Predictions of a model fitted to DFT for known or invented materials:

## KSbSe2 in P21/c
ML-r2SCAN+rVV10 results
second-order elastic constant C11: 32 GPa

## Fe4CrMn3 in P4/mmm
ML-r²SCAN results
second-order elastic constant C11: 212 GPa

## Hf4V9Ga3As2 in C2
ML-r²SCAN results
second-order elastic constant C11: 237 GPa

## Rb2Ba3Mn2Sb2S10 in C2/m
ML-r2SCAN+rVV10 results
second-order elastic constant C11: 55 GPa

## V2MnPd9 in P4/mmm
ML-r²SCAN results
second-order elastic constant C11: 233 GPa

## Y3Ru2Pt4 in Pm
ML-r²SCAN results
second-order elastic constant C11: 232 GPa

## Rb2Se2 in P-62m
ML-r2SCAN+rVV10 results
second-order elastic constant C11: 29 GPa

## Ti3Mn2Nb5Si6 in Amm2
ML-r²SCAN results
second-order elastic constant C11: 324 GPa

## CaNiCu2 in R3m
ML-r²SCAN results
second-order elastic constant C11: 172 GPa

## Sc3Ti2TaC6 in C2/m
ML-r²SCAN results
second-order elastic constant C11: 438 GPa

## AcZnAsO in P4/nmm
ML-r2SCAN+U results
second-order elastic constant C11: 160 GPa

## Sc23Te2As7S7 in R-3m
ML-r²SCAN results
second-order elastic constant C11: 156 GPa

## FeSi2NiO6 in C2/c
ML-r2SCAN+U results
second-order elastic constant C11: 203 GPa

## Mg2IrPd3Ga2 in P3m1
ML-r²SCAN results
second-order elastic constant C11: 217 GPa

## Sr2La2In3 in R-3m
ML-r²SCAN results
second-order elastic constant C11: 55 GPa

## Sc3CuGa3 in C2/m
ML-r²SCAN results
second-order elastic constant C11: 163 GPa

## SrMg11Ni in C2/m
ML-r²SCAN results
second-order elastic constant C11: 67 GPa

## Mn2Sn4Ga in I4/mmm
ML-r²SCAN results
second-order elastic constant C11: 103 GPa

## In3Zn2 in Amm2
ML-r²SCAN results
second-order elastic constant C11: 74 GPa

## B2Ga6Al in Cmcm
ML-r²SCAN results
second-order elastic constant C11: 155 GPa

## ZrIrSi in P-62m
ML-r²SCAN results
second-order elastic constant C11: 363 GPa

## Al5Cr3Ga8Ag in Cmcm
ML-r²SCAN results
second-order elastic constant C11: 166 GPa

## Cr5Si in Cmmm
ML-r²SCAN results
second-order elastic constant C11: 252 GPa

## Sc3Cu2Si4 in C2/m
ML-r²SCAN results
second-order elastic constant C11: 210 GPa

## Y2ZrRhPt2Ba3 in Amm2
ML-r²SCAN results
second-order elastic constant C11: 68 GPa

## BaNiGa in P63/mmc
ML-r²SCAN results
second-order elastic constant C11: 67 GPa

## RbInW2O8 in P-3
ML-r2SCAN+U results
second-order elastic constant C11: 41 GPa

## Pt2Au2Zn in C2/m
ML-r²SCAN results
second-order elastic constant C11: 249 GPa

## Al4Si2F3 in P-3m1
ML-r2SCAN+rVV10 results
second-order elastic constant C11: 135 GPa

## La2AuGe in P21/m
ML-r²SCAN results
second-order elastic constant C11: 95 GPa

## MnPdSn in Cm
ML-r²SCAN results
second-order elastic constant C11: 144 GPa

## CaSc2In4 in P42/mnm
ML-r²SCAN results
second-order elastic constant C11: 87 GPa